Learned estimates of DFT results for known or invented materials (not first-principles results)

ML-DFT-r2SCAN predicts that a neutral Pd vacancy (V(Pd)) in cubic Ti2CrPd (space group Fm-3m) (Pd-rich chemical potentials) has a defect formation energy of 2.8 eV.

ML-r²SCAN+rVV10 gives a neutral Te vacancy (V(Te)) in rhombohedral Ca3Y2Te3Se2 (space group R3m) (Te-rich chemical potentials) a defect formation energy of 4.3 eV.

ML-DFT-r2SCAN gives a neutral In vacancy (V(In)) in tetragonal MgIn2Ge3Te12Au6 (space group I-4) (In-rich chemical potentials) a defect formation energy of 2.0 eV.

ML-DFT-r2SCAN gives a neutral O vacancy in Ca2BiNbO6 (space group P21/c) (O-rich) a defect formation energy of 4.5 eV.

ML-r²SCAN+U predicts that a neutral O vacancy (V(O)) in tetragonal RbCrTiO4 (space group P4_122) (O-rich chemical potentials) has a defect formation energy of 5.5 eV.

ML-DFT-r2SCAN predicts that a neutral O vacancy (V(O)) in trigonal Sc2WO6 (space group P321) (O-rich chemical potentials) has a defect formation energy of 5.9 eV.

ML-DFT-r2SCAN predicts that a neutral Ba vacancy in Ba3SrRu2O9 (space group C2/c) (Ba-rich) has a defect formation energy of 7.7 eV.

ML-DFT-r2SCAN predicts that a neutral N vacancy in Ga17O21N3 (space group Cm) (N-rich) has a defect formation energy of 3.1 eV.